Estimated by a model fitted to DFT

At the ML-estimated r2SCAN+rVV10 level, a TmAu(110)/LaNi₂(111) junction shows a work of separation per unit area of 2.2 J m⁻².

At the ML-estimated r2SCAN+rVV10 level, Ni(111) on a ZnF₂(100) substrate (remark: this method has passed no lab check, and failed one on pairs that react) shows an interface separation energy of 0.7 J m⁻².

According to ML-estimated r2SCAN+rVV10, P63/mmc TaS2(0001) on P63/mmc MnBi(10-10) has a work of separation per unit area of 0.6 J m⁻².

At the ML-estimated r2SCAN+rVV10 level, P63/mmc MnSb(10-10) on R-3m B6P(10-11) (remark: this method failed a lab check: work of separation) shows a work of separation per unit area of 2.1 J m⁻².

According to ML-estimated r2SCAN+rVV10, a RuSb₂(010)/SnSe₂(0001) junction has a work of separation per unit area of 0.4 J m⁻².

At the ML-estimated r2SCAN+rVV10 level, an YMg(110)/ZrMo₂(110) junction shows a work of separation per unit area of 3.3 J m⁻².

According to ML-estimated r2SCAN+rVV10, a MgTe(101̄0)/Ba₂ZnN₂(101) junction has a work of separation per unit area of 0.6 J m⁻².

At the ML-estimated r2SCAN+rVV10 level, a Mo₃B₂(201)/Cr(110) junction shows a work of separation per unit area of 5.1 J m⁻².

At the ML-estimated r2SCAN+rVV10 level, Pm-3m NbIr3(100) on P42/n Zr3Si(100) shows a work of separation per unit area of 5.4 J m⁻².

According to ML-estimated r2SCAN+rVV10, a Gd₂BiO₂(101)/Hf₂S(0001) junction has a work of separation per unit area of 2.9 J m⁻².

According to ML-estimated r2SCAN+rVV10, P63/mmc V2AlC(10-10) on Fm-3m ScSb(100) has a work of separation per unit area of 1.2 J m⁻².

According to ML-estimated r2SCAN+rVV10, an As(0001)/Ti₂O₃(112̄0) junction has a work of separation per unit area of 0.5 J m⁻².

At the ML-estimated r2SCAN+rVV10 level, a β-W(110)/Sc₂C(0001) junction shows a work of separation per unit area of 3.2 J m⁻².

At the ML-estimated r2SCAN+rVV10 level, a SrSn(111)/Ta(110) junction shows a work of separation per unit area of 2.1 J m⁻².

At the ML-estimated r2SCAN+rVV10 level, a ScB₂(112̄0)/PtSi(011) junction shows a work of separation per unit area of 4.2 J m⁻².

According to ML-estimated r2SCAN+rVV10, a BaMoO₃(110)/NbRh₃(110) junction has a work of separation per unit area of 2.7 J m⁻².

According to ML-estimated r2SCAN+rVV10, Cmcm CrB(010) on R-3m As(0001) has a work of separation per unit area of 2.5 J m⁻².

At the ML-estimated r2SCAN+rVV10 level, a NbB₂(101̄1)/Ni₃Ge(110) junction shows a work of separation per unit area of 4.3 J m⁻².

According to ML-estimated r2SCAN+rVV10, a Ti₂O(0001)/monoclinic HfZrO₄(001) [ferroelectric hafnia (100)] junction (remark: this method failed a lab check: work of separation) has a work of separation per unit area of 3.6 J m⁻².

At the ML-estimated r2SCAN+rVV10 level, a CoPt(100)/TaRuSb(110) junction (remark: this method failed a lab check: work of separation) shows a work of separation per unit area of 3.8 J m⁻².

According to ML-estimated r2SCAN+rVV10, P6/mmm BaAg5(10-10) on Fm-3m LaSe(100) has a work of separation per unit area of 1.1 J m⁻².

According to ML-estimated r2SCAN+rVV10, an Ir₂Si(001)/Pt(100) junction has a work of separation per unit area of 4.1 J m⁻².

According to ML-estimated r2SCAN+rVV10, a GdGaO₃(001)/InF₃(011̄2) junction has a work of separation per unit area of 2.1 J m⁻².

At the ML-estimated r2SCAN+rVV10 level, a CoSi₂(111)/Sn(110) junction shows a work of separation per unit area of 1.7 J m⁻².

At the ML-estimated r2SCAN+rVV10 level, a Ca₂Si(001)/MoO₃(100) junction shows a work of separation per unit area of 2.4 J m⁻².

At the ML-estimated r2SCAN+rVV10 level, Pt₃Sn(111) on a ZnO(101̄0) substrate (remark: this method failed a lab check: a work of adhesion's change between two substrates) shows an interface separation energy of 1.4 J m⁻².

According to ML-estimated r2SCAN+rVV10, a tetragonal BaTiO₃(100)/MgS(100) junction has a work of separation per unit area of 0.9 J m⁻².

According to ML-estimated r2SCAN+rVV10, Rh(111) on a tetragonal zirconia-type ZrO₂(001) substrate (remark: this method failed a lab check: a work of adhesion's change between two substrates) has an interface separation energy of 1.5 J m⁻².

At the ML-estimated r2SCAN+rVV10 level, I4/mmm La2BiO2(101) on Fd-3m LaRh2(100) shows a work of separation per unit area of 2.1 J m⁻².

At the ML-estimated r2SCAN+rVV10 level, Au(001) on an YB₆(111) substrate (remark: this method has passed no lab check, and failed one on pairs that react) shows an interface separation energy of 2 J m⁻².

According to ML-estimated r2SCAN+rVV10, an YPt₃(100)/Hf₂Si(211) junction has a work of separation per unit area of 5 J m⁻².

At the ML-estimated r2SCAN+rVV10 level, an IrGe₄(101̄0)/TiH₂(101) junction shows a work of separation per unit area of 1.7 J m⁻².